crystal  theory  remark  Ec − EF at the interface [eV]
ML h-BN supported on ZrSiTe  ML-r2SCAN+rVV10 with HSE06 band edges  this method failed a lab check  3.7
ML GaS supported on ZrC(100)  ML-r2SCAN+rVV10 with HSE06 band edges  this method failed a lab check  0.4
ML WSi2N4 supported on ZrTe2  ML-r2SCAN+rVV10 with HSE06 band edges  this method failed a lab check  2.0
monolayer PbI2 on Pd(111)  ML-r2SCAN+rVV10 with HSE06 band edges  this method failed a lab check  0.7
monolayer MoS2 on Ga(010)  ML-r2SCAN+rVV10 with HSE06 band edges  this method failed a lab check  0.5
monolayer α-In2Se3 (tetrahedral In down) on NbN(100)  ML-r2SCAN+rVV10 with HSE06 band edges  this method failed a lab check  0.0
ML PtSe2 supported on Al(110)  ML-r2SCAN+rVV10 with HSE06 band edges  this method failed a lab check  0.9
monolayer Bi2Te3 on Ru(0001)  ML-r2SCAN+rVV10 with HSE06 band edges  this method failed a lab check  -0.7
ML GaTe supported on Ag(110)  ML-r2SCAN+rVV10 with HSE06 band edges  this method failed a lab check  0.4
ML HfS2 supported on RhTe2  ML-r2SCAN+rVV10 with HSE06 band edges  this method failed a lab check  0.3
ML BiOI supported on VN(100)  ML-r2SCAN+rVV10 with HSE06 band edges  this method failed a lab check  -0.5
monolayer MoTe2 on Sb(0001)  ML-r2SCAN+rVV10 with HSE06 band edges  this method failed a lab check  0.4
ML TiS3 supported on Fe(110)  ML-r2SCAN+rVV10 with HSE06 band edges  this method failed a lab check  0.1
ML ZrS2 supported on TiN(110)  ML-r2SCAN+rVV10 with HSE06 band edges  this method failed a lab check  0.3
ML phosphorene supported on Cd(10-10)  ML-r2SCAN+rVV10 with HSE06 band edges  this method failed a lab check  0.3
ML ZrSe3 supported on TiS2  ML-r2SCAN+rVV10 with HSE06 band edges  this method failed a lab check  1.0
ML MoTe2 supported on Tl(0001)  ML-r2SCAN+rVV10 with HSE06 band edges  this method failed a lab check  0.4
ML MoSSe (S side down) supported on TiN(100)  ML-r2SCAN+rVV10 with HSE06 band edges  this method failed a lab check  0.1
monolayer WSe2 on HfN(100)  ML-r2SCAN+rVV10 with HSE06 band edges  this method failed a lab check  0.4
monolayer HfS2 on As(01-12)  ML-r2SCAN+rVV10 with HSE06 band edges  this method failed a lab check  0.3
ML PtSe2 supported on Ti(10-11)  ML-r2SCAN+rVV10 with HSE06 band edges  this method failed a lab check  1.7
ML HfSe2 supported on Nb(110)  ML-r2SCAN+rVV10 with HSE06 band edges  this method failed a lab check  0.2
monolayer WS2 on Nb2CS2  ML-r2SCAN+rVV10 with HSE06 band edges  this method failed a lab check  1.8
ML HfS2 supported on PtTe  ML-r2SCAN+rVV10 with HSE06 band edges  this method failed a lab check  0.3
ML arsenene supported on Pb(111)  ML-r2SCAN+rVV10 with HSE06 band edges  this method failed a lab check  0.6
ML PtSe2 supported on HfSiS  ML-r2SCAN+rVV10 with HSE06 band edges  this method failed a lab check  0.8
ML α-In2Se3 (octahedral In down) supported on Nb(110)  ML-r2SCAN+rVV10 with HSE06 band edges  this method failed a lab check  0.4
ML MoSe2 supported on Pd(111)  ML-r2SCAN+rVV10 with HSE06 band edges  this method failed a lab check  1.0
ML WS2 supported on Sb(0001)  ML-r2SCAN+rVV10 with HSE06 band edges  this method failed a lab check  0.4
ML Bi2Te3 supported on Sn(100)  ML-r2SCAN+rVV10 with HSE06 band edges  this method failed a lab check  -0.6
ML Sb2Te3 supported on CuZn(110)  ML-r2SCAN+rVV10 with HSE06 band edges  this method failed a lab check  -0.3
monolayer GaSe on Td-WTe2  ML-r2SCAN+rVV10 with HSE06 band edges  this method failed a lab check  1.3